Properties predicted by machine learning for known or invented materials

ML-r²SCAN with HSE06 band edges gives Ag<sub>3</sub>Sn/BP(001) (remark: this method failed a lab check) a φ<sub>Bn</sub> of 1.17 eV. ML-r²SCAN with HSE06 band edges gives Zr<sub>3</sub>Cu<sub>4</sub>Si<sub>2</sub>/Si(100) (remark: this method failed a lab check) a φ<sub>Bn</sub> of 0.24 eV. ML-r²SCAN with HSE06 band edges predicts that NiP/InGaAs<sub>2</sub>(001) (remark: this method failed a lab check) has a φ<sub>Bn</sub> of 0.02 eV. ML-r²SCAN with HSE06 band edges predicts that Tb/α-Ga<sub>2</sub>O<sub>3</sub>(0001) (remark: this method failed a lab check; 4f levels left out) has a φ<sub>Bn</sub> of -0.01 eV. ML-r²SCAN with HSE06 band edges predicts that WIr<sub>3</sub>/Si(110) (remark: this method failed a lab check) has a φ<sub>Bn</sub> of 0.60 eV. ML-r²SCAN with HSE06 band edges predicts that Y<sub>3</sub>Au<sub>2</sub>/InAlAs<sub>2</sub>(001) (remark: this method failed a lab check) has a φ<sub>Bn</sub> of 0.22 eV. ML-r²SCAN with HSE06 band edges predicts that C<sub>49</sub>-TiSi<sub>2</sub>/SiGe(110) (remark: this method failed a lab check) has a φ<sub>Bn</sub> of 0.64 eV. ML-r²SCAN with HSE06 band edges gives InBi/Ga<sub>2</sub>AsP(001) (remark: this method failed a lab check) a φ<sub>Bn</sub> of 1.33 eV. ML-r²SCAN with HSE06 band edges gives TiRu/Ge(100) (remark: this method failed a lab check) a φ<sub>Bn</sub> of 0.49 eV. ML-r²SCAN with HSE06 band edges predicts that Mn<sub>2</sub>Ga<sub>5</sub>/GaN(10-10) (remark: this method failed a lab check) has a φ<sub>Bn</sub> of 0.93 eV. ML-r²SCAN with HSE06 band edges gives Zr<sub>2</sub>Si/AlP(110) (remark: this method failed a lab check) a φ<sub>Bn</sub> of 0.53 eV. ML-r²SCAN with HSE06 band edges gives CaAl2 on Si(001), with segregated Ag (remark: this method failed a lab check) a φ<sub>Bn</sub> of 0.34 eV. ML-r²SCAN with HSE06 band edges predicts that TiIr/InGaP<sub>2</sub>(110) (remark: this method failed a lab check) has a φ<sub>Bn</sub> of 0.71 eV. ML-r²SCAN with HSE06 band edges gives ScGa2 on InAlP2(110) (remark: this method failed a lab check) a φ<sub>Bn</sub> of 0.92 eV. ML-r²SCAN with HSE06 band edges gives YCu<sub>5</sub>/Si(111) (remark: this method failed a lab check) a φ<sub>Bn</sub> of 0.35 eV. ML-r²SCAN with HSE06 band edges gives Ru/H-terminated diamond(111) (remark: this method failed a lab check) a φ<sub>Bn</sub> of 4.67 eV. ML-r²SCAN with HSE06 band edges gives V<sub>3</sub>Sb/CdSe(0001) (remark: this method failed a lab check) a φ<sub>Bn</sub> of -0.35 eV. ML-r²SCAN with HSE06 band edges predicts that V<sub>3</sub>Pd/ZnS(110) (remark: this method failed a lab check) has a φ<sub>Bn</sub> of 1.19 eV. ML-r²SCAN with HSE06 band edges gives TiZn<sub>3</sub>/H-terminated diamond(111) (remark: this method failed a lab check) a φ<sub>Bn</sub> of 4.85 eV. ML-r²SCAN with HSE06 band edges predicts that OsO<sub>2</sub>/InP(110) (remark: this method failed a lab check) has a φ<sub>Bn</sub> of 0.28 eV. ML-r²SCAN with HSE06 band edges predicts that Hf<sub>5</sub>Si<sub>3</sub>/InGaP<sub>2</sub>(001) (remark: this method failed a lab check) has a φ<sub>Bn</sub> of 0.80 eV. ML-r²SCAN with HSE06 band edges predicts that GdSi/N-terminated diamond(100) (remark: this method failed a lab check; 4f levels left out) has a φ<sub>Bn</sub> of 3.31 eV. ML-r²SCAN with HSE06 band edges gives ScZn on BP(001) (remark: this method failed a lab check) a φ<sub>Bn</sub> of 0.72 eV. ML-r²SCAN with HSE06 band edges predicts that Gd<sub>5</sub>Si<sub>3</sub>/diamond(110) (remark: this method failed a lab check; 4f levels left out) has a φ<sub>Bn</sub> of 4.13 eV. ML-r²SCAN with HSE06 band edges gives Y<sub>2</sub>Au/ZnO(0001) (remark: this method failed a lab check) a φ<sub>Bn</sub> of -0.20 eV. ML-r²SCAN with HSE06 band edges predicts that Y<sub>5</sub>Si<sub>3</sub>/6H-SiC(0001) (remark: this method failed a lab check) has a φ<sub>Bn</sub> of 0.85 eV. ML-r²SCAN with HSE06 band edges gives Ir<sub>2</sub>P/Ga<sub>2</sub>AsSb(001) (remark: this method failed a lab check) a φ<sub>Bn</sub> of 0.14 eV. ML-r²SCAN with HSE06 band edges predicts that Au/AlN(000-1) (remark: this method failed a lab check) has a φ<sub>Bn</sub> of 4.05 eV. ML-r²SCAN with HSE06 band edges gives ErPt<sub>2</sub>/Si(111) (remark: this method failed a lab check; 4f levels left out) a φ<sub>Bn</sub> of 0.60 eV. ML-r²SCAN with HSE06 band edges predicts that RhSi/6H-SiC(000-1) (remark: this method failed a lab check) has a φ<sub>Bn</sub> of 1.25 eV. ML-r²SCAN with HSE06 band edges predicts that TiSb on c-BN(110) (remark: this method failed a lab check) has a φ<sub>Bn</sub> of 3.02 eV. ML-r²SCAN with HSE06 band edges predicts that Ni<sub>2</sub>Ga<sub>3</sub>/AlGaAs<sub>2</sub>(110) (remark: this method failed a lab check) has a φ<sub>Bn</sub> of 0.92 eV.